Estimates for ideal, clean interfaces

ML-predicted r²SCAN+rVV10 gives cubic ZrRh₃(100) covered by hexagonal AuSn(101̄0) a work of separation (WoS) of 2.86 J/m2. ML-predicted r²SCAN+rVV10 predicts that trigonal Sb₂Te(0001) covered by tetragonal Pd₄Se(110) has a work of separation (WoS) of 2.13 J/m2. ML-predicted r²SCAN+rVV10 gives orthorhombic GdAlO₃(001) covered by hexagonal WC(101̄0) (remark: this method failed a lab check: work of separation) a work of separation (WoS) of 1.64 J/m2. ML-predicted r²SCAN+rVV10 gives Pm-3m MgPd(111) on P6/mmm NbB2(0001) a work of separation (WoS) of 3.48 J/m2. ML-predicted r²SCAN+rVV10 gives Cmcm Y3Ge4(001) on Pmc21 AlGaN2(110) [wurtzite (10-10)] (remark: this method failed a lab check: work of separation) a work of separation (WoS) of 2.53 J/m2. ML-predicted r²SCAN+rVV10 predicts that trigonal Te(101̄0) covered by rhombohedral BiAlO₃(112̄0) has a work of separation (WoS) of 0.28 J/m2. ML-predicted r²SCAN+rVV10 predicts that I4/mcm Ir3Si(101) on P6/mmm LaZn5(0001) has a work of separation (WoS) of 4.12 J/m2. ML-predicted r²SCAN+rVV10 gives orthorhombic PdGe(111) covered by hexagonal CrSb(101̄0) a work of separation (WoS) of 1.46 J/m2. ML-predicted r²SCAN+rVV10 predicts that tetragonal VNi₃(101) covered by orthorhombic TiGe₂(111) has a work of separation (WoS) of 4.26 J/m2. ML-predicted r²SCAN+rVV10 gives B2 LiTl(100) covered by cubic YZn(100) a work of separation (WoS) of 2.48 J/m2. ML-predicted r²SCAN+rVV10 predicts that rhombohedral RbLuO₂(101̄4) covered by H-phase Ti₂AlN(0001) (remark: this method failed a lab check: work of separation) has a work of separation (WoS) of 0.95 J/m2. ML-predicted r²SCAN+rVV10 gives delafossite PtCoO₂(0001) covered by cubic MgAg(100) a work of separation (WoS) of 4.6 J/m2. ML-predicted r²SCAN+rVV10 predicts that C2/m Hf2Te(100) on I41/a BaMoO4(101) (remark: this method failed a lab check: work of separation) has a work of separation (WoS) of 1.07 J/m2. ML-predicted r²SCAN+rVV10 predicts that I41md TaAs(103) on P6/mmm TaB2(10-11) has a work of separation (WoS) of 1.78 J/m2. ML-predicted r²SCAN+rVV10 predicts that face-centered cubic Rh(100) covered by tetragonal Ti₂N(210) has a work of separation (WoS) of 5.3 J/m2. ML-predicted r²SCAN+rVV10 predicts that rhombohedral Sb₂Te₂Se(0001) covered by hexagonal Co(0001) (remark: this method failed a lab check: work of separation) has a work of separation (WoS) of 1.08 J/m2. ML-predicted r²SCAN+rVV10 predicts that orthorhombic Nb₅B₆(010) covered by tetragonal TaP(103) has a work of separation (WoS) of 4.54 J/m2. ML-predicted r²SCAN+rVV10 gives monoclinic Hf₂Te(001) covered by A15 Nb₃Te(110) a work of separation (WoS) of 2.56 J/m2. ML-predicted r²SCAN+rVV10 predicts that tetragonal Sr₄As₂O(001) covered by monoclinic Ga₂O₃(100) has a work of separation (WoS) of 0.72 J/m2. ML-predicted r²SCAN+rVV10 predicts that tetragonal MoSi₂(101) covered by tetragonal Ta₅Ge₃(110) has a work of separation (WoS) of 3.97 J/m2. ML-predicted r²SCAN+rVV10 gives orthorhombic MgB₄(100) covered by hexagonal close-packed Lu(101̄0) (remark: this method failed a lab check: work of separation) a work of separation (WoS) of 2.76 J/m2. ML-predicted r²SCAN+rVV10 predicts that cubic YB₁₂(100) covered by L12 Ni₃Si(100) has a work of separation (WoS) of 4.71 J/m2. ML-predicted r²SCAN+rVV10 predicts that trigonal ThCu₂P₂(101̄1) covered by rhombohedral CuRhO₂(011̄2) has a work of separation (WoS) of 1.76 J/m2. ML-predicted r²SCAN+rVV10 gives trirutile ZnSb₂O₆(100) covered by cubic ScAl₃(100) (remark: this method failed a lab check: work of separation) a work of separation (WoS) of 3.58 J/m2.